Estimated by a model fitted to DFT

Within ML-estimated r2SCAN+rVV10, orthorhombic Hf3AlN(001) on top of antifluorite Mg2Si(110) (remark: this method failed a lab check: work of separation) is found to have a work of separation of 2.06 J/m².